To the reader: each result here is what a machine-learned model estimates the named functional would give, not a calculation or measurement. Some random noise has been added.

We consider the Ga(010)/CrB-type TaB(111) junction incorporating 0.62 ML of Cl (remark: not checked against measurements), for which the estimated r2SCAN relaxed separation energy per unit area is 0.9 J/m².
Estimated r2SCAN | Al3Sc(111)/TiSi2(001) (C49 structure) with S at an areal density of 12.7 nm^-2 between film and substrate (remark: not checked against measurements) | relaxed work of separation (cost per unit area of detaching the film, with the impurity on the more favourable face) | 1.4 J/m²
Result for PtCoO2(11-20) (delafossite structure) covered first with N at 0.56 monolayer coverage and then with Fe(110) (remark: not checked against measurements), estimated r2SCAN level, work of separation (relaxed separated slabs minus the joined interface, per unit area, with the impurity on its preferred side): about 1.84 J/m2.
For the Ga(010)/TiO2(110) (rutile structure) interface with 1.33 ML of S (remark: not checked against measurements), the work of separation (relaxed separated slabs minus the joined interface, per unit area, with the impurity on its preferred side) at the estimated r2SCAN level of theory is about 0.48 J/m2.
Modelling the Co(0001)/orthorhombic perovskite-type LaScO3(100) boundary decorated with F at a dose of 1.4e15 cm^-2 (remark: this method failed a lab check: a work of adhesion's change between two substrates) with estimated r2SCAN+rVV10, one finds that the relaxed film-substrate work of separation is 1.3 J/m².
Question: For the Cd(0001)/YTaO4(-111) (M′-fergusonite structure) boundary decorated with 2.9 atoms/nm² of H (remark: not checked against measurements), what is the relaxed work of adhesion in estimated r2SCAN? Answer: about 0.14 J/m2.
With the estimated r2SCAN+rVV10 functional, the relaxed work of separation (cost per unit area of detaching the film, with the impurity on the more favourable face) for TiAl(101)/HfO2(-111) (baddeleyite structure) with 9.9e14 Cl atoms per square centimetre between film and substrate (remark: this method failed a lab check: a work of adhesion's change between two substrates) works out to 0.4 J/m2.
Entry for ZrO2(101) (tetragonal zirconia structure) coated with Cd(0001), with Mn at an areal density of 4.4 nm^-2 at the boundary (remark: not checked against measurements): estimated r2SCAN work of separation (relaxed, with the impurity staying on whichever surface gives the lower energy) = about 0.7 J/m2.
Based on estimated r2SCAN, the relaxed separation work (lower of the values for leaving the impurity on the film or on the substrate) for the Pt3Sn(111)/PbO(001) (litharge structure) stack with 4.4 atoms/nm² of Mn between the layers (remark: not checked against measurements) is estimated at 0.7 J/m2.
The work of separation that estimated r2SCAN+rVV10 assigns to the CoAl(110)/TaN(10-10) (tungsten carbide structure) interface with C at 11.9 atoms per nm² (remark: this method has passed no lab check, and failed one on pairs that react) is 1.2 J/m2.
Our estimated r2SCAN+rVV10 estimate of the work of separation (relaxed separated slabs minus the joined interface, per unit area, with the impurity on its preferred side) for the interface between Al(001) and MgB2(10-11) (aluminium diboride structure) containing O at a dose of 1.0e15 cm^-2 (remark: this method has passed no lab check, and failed one on pairs that react) is 1.3 J/m2.
For the Ir(111)/baddeleyite-type ZrO2(111) boundary decorated with F at 0.19 monolayer coverage (remark: this method failed a lab check: a work of adhesion's change between two substrates), estimated r2SCAN+rVV10 gives the relaxed separation work (lower of the values for leaving the impurity on the film or on the substrate) as 1.2 J/m2.
This section concerns Ni(111) on TiO2(101) (rutile structure) with a sheet density of 9.3e14 S atoms per cm² between them (remark: this method failed a lab check: a work of adhesion's change between two substrates), whose relaxed separation work (lower of the values for leaving the impurity on the film or on the substrate) in estimated r2SCAN+rVV10 is 0.3 J/m².
Estimated r2SCAN+rVV10 puts the work of separation for Pt3Sn(111) in contact with S-ended Ti2SC(0001) (211 MAX structure) across an interface containing 13.0 atoms/nm² of B (remark: this method has passed no lab check, and failed one on pairs that react) at 1.8 J/m².
